These calculated values have been blurred a little, so none is exact.

Going by approximate PBE0, the association energy (isolated defects minus complex) for (N_O-Hᵢ)⁺¹ formed from N_O⁰ + Hᵢ⁺¹ for the N-H pair (N_O–Hᵢ) in alpha-quartz germanium dioxide (P3₁21, No. 152) should be about 1.1 eV.
Approximate HSE06 puts the association energy (isolated defects minus complex) for n-type limit, EF = Ec for Sc on Ga's site next to interstitial H in wurtzite GaN (P63mc) at 0.4 eV.
This section concerns F on O's site next to interstitial H in HfO2 (Pca21), whose association energy (isolated defects minus complex) for (F_O-Hᵢ)⁺² formed from F_O⁺¹ + Hᵢ⁺¹ in approximate HSE06 is -0.02 eV.
Estimated association energy (isolated defects minus complex) for n-type limit, EF = Ec for the P-P pair (P_C–P_Si) in 4H-silicon carbide (P6₃mc, No. 186) (approximate HSE06): about 0.50 eV.
In the approximate HSE06 description of the vacancy-H pair (Va_O–Hᵢ) in rutile (titanium dioxide) (remark: sensitive to the host's soft mode; the atom fills the vacancy), the association energy (isolated defects minus complex) for (Va_O-Hᵢ)⁺¹ formed from Va_O⁺¹ + Hᵢ⁰ is 0.44 eV.
